ML-r2SCAN with HSE06's shift gives melt-quenched amorphous Ge₃₇As₁₁P₇Te₄₅ (remark: a learned potential made the glass; this method failed a lab check) a predicted E_Tauc of 0.42 eV. ML-r2SCAN with HSE06's shift predicts that melt-quenched amorphous Nb₀.₉₂Zr₀.₀₈O₂.₁₀₉N₀.₂₃₄ (remark: a learned potential made the glass; this method failed a lab check) has a predicted E_Tauc of 3.69 eV. ML-r2SCAN with HSE06's shift gives melt-quenched amorphous Al₁₁Ge₁₁Te₇₈ (remark: a learned potential made the glass; this method failed a lab check) a predicted E_Tauc of 0.66 eV. ML-r2SCAN with HSE06's shift predicts that melt-quenched amorphous 63.4GeO₂·13.7Al₂O₃·10.6Y₂O₃·12.4SiO₂ (remark: a learned potential made the glass; this method failed a lab check) has a predicted E_Tauc of 4.90 eV. ML-r2SCAN with HSE06's shift predicts that amorphous Ga22Se40S38 (remark: a learned potential made the glass; this method failed a lab check) has a predicted E_Tauc of 1.46 eV. ML-r2SCAN with HSE06's shift predicts that amorphous La91Al9 oxide (remark: a learned potential made the glass; this method failed a lab check) has a predicted E_Tauc of 4.98 eV. ML-r2SCAN with HSE06's shift predicts that melt-quenched amorphous 81.8GeO₂·13.6Nb₂O₅·4.5TiO₂ (remark: a learned potential made the glass; this method failed a lab check) has a predicted E_Tauc of 4.80 eV. ML-r2SCAN with HSE06's shift predicts that melt-quenched amorphous 75.8TeO₂·24.2Nb₂O₅ (remark: a learned potential made the glass; this method failed a lab check) has a predicted E_Tauc of 3.61 eV. ML-r2SCAN with HSE06's shift gives melt-quenched amorphous La₀.₄₃Si₀.₄₃Al₀.₁₄O₁.₃₃₄N₀.₂₅₄ (remark: a learned potential made the glass; this method failed a lab check) a predicted E_Tauc of 4.90 eV. ML-r2SCAN with HSE06's shift gives melt-quenched amorphous As₈Sb₅₅Te₁₈Se₁₉ (remark: a learned potential made the glass; this method failed a lab check) a predicted E_Tauc of 0.43 eV. ML-r2SCAN with HSE06's shift predicts that melt-quenched amorphous 37.9Al₂O₃·62.1WO₃ (remark: a learned potential made the glass; this method failed a lab check) has a predicted E_Tauc of 4.32 eV. ML-r2SCAN with HSE06's shift gives amorphous Al52C48 oxide (remark: a learned potential made the glass; this method failed a lab check) a predicted E_Tauc of 6.24 eV. ML-r2SCAN with HSE06's shift predicts that melt-quenched amorphous Ge₂₄S₇₆ (remark: a learned potential made the glass; this method failed a lab check) has a predicted E_Tauc of 2.42 eV. ML-r2SCAN with HSE06's shift predicts that melt-quenched amorphous Ag₂₀Si₄₀Se₄₀ (remark: a learned potential made the glass; this method failed a lab check) has a predicted E_Tauc of 1.12 eV. ML-r2SCAN with HSE06's shift predicts that melt-quenched amorphous 71.7HfO₂·19.6ZrO₂·8.7Nb₂O₅ (remark: a learned potential made the glass; this method failed a lab check) has a predicted E_Tauc of 4.45 eV. ML-r2SCAN with HSE06's shift gives amorphous La92Ba8 oxynitride with 85% N (remark: a learned potential made the glass; this method failed a lab check) a predicted E_Tauc of 2.46 eV.